# Machine-learning estimates for real and hypothetical materials (not first-principles results)

Ba2Cd2Te3S (space group P-4m2), neutral tellurium vacancy, Te-rich
functional: ML-r2SCAN
formation energy: 2.54 eV

Nb0.9Sc0.1O2.4 deposited on 4H-SiC
functional: ML-r2SCAN with hybrid band edges
remark: a learned potential made the glass; this method failed a lab check
electron barrier: -0.16 eV

BaZnAl2S5 (space group P21)
functional: ML-r2SCAN
electron effective mass: 0.56 m_e

Li2HfMg5MoO12 (space group R3)
functional: ML-r2SCAN+rVV10
estimated band gap: 1.88 eV

LuInO3 (space group P-3), (10-10) surface
functional: ML-RPBE
adsorption energy of N by RPBE: 2.26 eV

ZnMo2O7 (space group C2)
functional: ML-r2SCAN
remark: without LO-TO splitting
highest zone-center phonon: 998 cm-1

CaZr0.75Sn0.25O3/PbTi0.5Ge0.5O3 heterojunction, pseudomorphic on KTaO3(001)
functional: an ML model of a dielectric-dependent hybrid with spin–orbit coupling
remark: this method failed a lab check
electron barrier from the first layer into the second: -1.81 eV

amorphous CaO on 4H-SiC
functional: ML-r2SCAN with hybrid band edges
remark: a learned potential made the glass; this method failed a lab check
electron barrier: -0.60 eV

half-Heusler TaRuSb(110) on tetragonal ZnF2(100)
functional: ML-r2SCAN+rVV10 with HSE06 band edges
valence offset (film less substrate): 4.68 eV

amorphous In0.59Si0.36Mg0.05Ox
functional: ML-r2SCAN+rVV10
remark: a learned potential made the glass
density: 5.10 g/cm³

MgSnSe3 (space group R-3)
functional: ML-r2SCAN+rVV10
estimated band gap: 0.96 eV

LaSnMoF9 (space group C2/c)
functional: ML-HSE06
estimated band gap: 2.67 eV

Sc5TiRh6 (space group Cmmm)
functional: ML-r2SCAN
plasma frequency: 4.37 eV

CoVSiN5 (space group Pnma)
functional: ML-HSE06
estimated band gap: 0.11 eV

Rb5HfInCu2I12 (space group P-1), (001) facet
functional: ML-r2SCAN+rVV10
surface energy: 0.17 J/m2

NbIrGe (space group Pnma)
functional: ML-r2SCAN
plasma frequency: 1.64 eV

Sr4SbAsO (space group I4mm), magnesium at the strontium position, at the defect's most favorable μ limit
functional: ML-r2SCAN+rVV10 with HSE06 band edges
remark: further charges may be stable
formation energy with Fermi level in mid gap: 0.68 eV

KIrS2 (space group P-3m1), magnesium at an interstitial site
functional: an ML model of the study of a defect (r2SCAN, against HSE06's band edges)
remark: further charges may be stable
defect's formation energy in mid-gap, under the growth that favours it: 4.12 eV

InAs/MgSSe (75% Se) heterojunction, pseudomorphic on In0.75Al0.25As(001)
functional: ML-HSE06 with spin–orbit coupling
remark: this method failed a lab check
hole barrier from the first layer into the second: 1.86 eV

BaCu6Ge2 (space group P4/mmm)
functional: ML-r2SCAN
plasma frequency: 4.99 eV

Mg4Cd3HgTe8 (space group Pbcn)
functional: ML-HSE06
estimated band gap: 2.07 eV

Pt(111)/fluorite-type PbF2(110) stack
functional: ML-r2SCAN+rVV10 with HSE06 band edges
electron barrier: 3.34 eV

MgPtSi2 (space group Pmc21)
functional: ML-r2SCAN
bulk modulus: 123 GPa

Sr4FeO4 (space group P21/c)
functional: ML-r2SCAN+U
bulk modulus: 76 GPa